Machine-learning estimates, not calculations

crystal; case; theory; migration barrier [eV]
garnet YAG; tungsten hopping between interstitial positions, q=+6; surrogate r2SCAN; 2.05
diamond-cubic carbon; diffusion of the Cu_C-v_C complex, q=-1; ML-predicted r2SCAN; 7.87